These calculated values have been blurred a little, so none is exact

At the approximate HSE06 level, Ge on the C site next to a H atom at an interstitial site in C [Fd-3m] shows a binding energy (positive if they attract) (Ge_C(0) + H_i(+1) → Ge_C–H_i(+1)) of 0.32 eV.
At the approximate HSE06 level, N replacing an O atom beside substitutional C on the O sublattice in monoclinic HfO2 (remark: a level of C_O–N_O may be missing) shows a +3/+2 level below the conduction band minimum of 2.48 eV.
According to approximate HSE06, N on O's site next to Y on Ge's site in hexagonal GeO2 (remark: N_O–Y_Ge(+3) can rearrange into a lower defect; N_O–Y_Ge(+3) may not be converged; N_O–Y_Ge can rearrange into a lower defect; a lower state of N_O–Y_Ge(+3) may be missing; the host may rearrange around N_O(+2); Y_Ge can rearrange into a lower defect; the host may rearrange around Y_Ge(+1)) has a fixed-charge binding energy for N_O(+2) + Y_Ge(+1) → N_O–Y_Ge(+3) of 2.42 eV.
At the approximate HSE06 level, F on O's site next to Sc on Hf's site in HfZrO4 [Pc] (an ordered alloy) shows an energy gain upon F_O(+1) + Sc_Hf(0) → F_O–Sc_Hf(+1) of 0.18 eV.
At the approximate r2SCAN level, interstitial Co diffusion in Al2O3 [R-3c] (corundum, charge +1, unpaired electrons: 2) shows a migration energy (within the (0 0 1) plane) of 3.02 eV.
At the approximate HSE06 level, Mg on the Zn sublattice immediately neighbouring the In vacancy in InGaZnO4 [P2/m] (an ordered alloy) (remark: the host may rearrange around Mg_Zn–v_In(0); Mg_Zn–v_In(-2) can rearrange into a lower defect; Mg_Zn–v_In can rearrange into a lower defect) shows a transition level for 0/-2 relative to the VBM of 1.13 eV.
At the approximate HSE06 level, Be in place of one Si atom in 4H-SiC shows a 0/-1 level relative to the VBM of 0.49 eV.
According to approximate HSE06, the B_Si-P_Si complex in sinoite (Si2N2O) (remark: some electrons of B_Si–P_Si(-4) may be the host's own; B_Si–P_Si(-4) may not be converged; the host may rearrange around B_Si–P_Si(-4); some electrons of P_Si(-3) may be the host's own) has an energy gain upon B_Si(-1) + P_Si(-3) → B_Si–P_Si(-4) of -1.19 eV.
At the approximate r2SCAN level, W interstitial in charge state 0 in Si [Fd-3m] (diamond-cubic) (remark: At the highest saddle the closed shell isn't the lowest electronic state; If the spin changes on the way, to 2 unpaired electrons, the barrier in r2SCAN could be as low as 2.33 eV; If the spin changes on the way, to 2 unpaired electrons, the barrier in HSE06 could be as low as 2.27 eV; If the spin changes on the way, to 4 unpaired electrons, the barrier in r2SCAN in the smaller cell could be as low as 2.49 eV) shows a migration barrier (in all three dimensions) of 2.66 eV.
At the approximate r2SCAN level, interstitial N diffusion in SiO2 [P3221] (α-quartz, charge -3) (remark: r2SCAN's barrier changed by +0.39 eV from the smaller supercell to the larger, so it may not be converged in the cell's size; In r2SCAN another form that isn't compact lies up to 0.2 eV below the one that the barrier counts from; The lowest form's or the saddle's largest moves, in the smaller cell and then in HSE06, add up to over 0.8 Å, so HSE06's value is less sure) shows a migration enthalpy (in all three dimensions) of 1.98 eV.
At the approximate HSE06 level, B in place of one Mg atom next to a F_O substitution in rock-salt MgO (remark: B_Mg–F_O can rearrange into a lower defect) shows a (+1/0) level measured from the valence band maximum of 5.9 eV.
According to approximate r2SCAN, vacancy-mediated In_B (V_B partner) in the -3 charge state in BAs (zinc-blende) (remark: The r2SCAN search in 216 sites also met a path whose top is at only about 3.4 eV) has a rate-limiting migration barrier (in all three dimensions) of 3.99 eV.
At the approximate HSE06 level, the Hf_In-W_In complex in bixbyite In2O3 [Ia-3] shows an equilibrium binding energy at the conduction band's bottom of -0.55 eV.
At the approximate HSE06 level, Re on Mo's site next to a vacancy of S in 2H-MoS2 [P63/mmc] (remark: the donor level of Re_Mo is probably too deep) shows a binding energy of the pair in charge state +1 of -0.11 eV.
According to approximate HSE06, a nearest-neighbor pair of an O vacancy and a vacancy on the O site in B4 ZnO (remark: v_O–v_O(+4) may not be converged) has a fixed-charge binding energy (q = +4) of -1.19 eV.
At the approximate r2SCAN level, interstitial Br atoms in the +1 charge state in La2O3 (hexagonal) shows a long-range migration barrier (within the (0 0 1) plane) of 2.04 eV.
According to approximate HSE06, F on O's site next to Sb on Sn's site in rutile SnO2 has a complex binding energy with E_F at mid-gap of -0.98 eV.
At the approximate HSE06 level, the nearest-neighbour configuration of Si at a site normally held by Zr and Al on the Zr sublattice in baddeleyite (ZrO2) (remark: the host may rearrange around Al_Zr–Si_Zr(+1)) shows a transition level above valence band (+1/0) of 1.12 eV.
At the approximate HSE06 level, an Al_Ga substitution paired with substitutional iron on the gallium sublattice in wurtzite GaN shows a binding energy (positive if they attract) (Fermi level at the conduction band's bottom) of -0.29 eV.
According to approximate HSE06, Ca occupying one La site next to an empty La lattice site in rhombohedral LaAlO3 [R-3c] (remark: the host may rearrange around Ca_La–v_La(0); Ca_La–v_La(-4) may not be converged) has a transition level above valence band (0/-4) of 0.88 eV.
At the approximate HSE06 level, the Ca_Al-Y_Al pair in 2H-AlN shows a complex binding energy, Ca_Al(0) + Y_Al(0) → Ca_Al–Y_Al(0) of -0.35 eV.
According to approximate HSE06, a vacancy of O next to a vacancy of O in cuprite Cu2O has a binding energy (positive if they attract) (v_O(0) + v_O(0) → v_O–v_O(0)) of 0.17 eV.
According to approximate HSE06, one N atom in place of a host O atom in the first coordination shell of La substituting for Hf in HfSiO4 [I41/amd] (remark: La_Hf–N_O(+1) has rearranged away from the named sites; the host may rearrange around La_Hf–N_O(+1); the host may rearrange around La_Hf–N_O(+3)) has a charge transition level (+3/+1) below the conduction band minimum of 6.46 eV.
According to approximate HSE06, Sn at a site normally held by Ge and B occupying one Si site side by side in SiGe, ordered as zinc blende (the real alloy is random) (remark: B_Si–Sn_Ge(-1) can rearrange into a lower defect; B_Si(-1) can rearrange into a lower defect; Sn_Ge(0) can rearrange into a lower defect) has a neutral complex dissociation energy of 0.5 eV.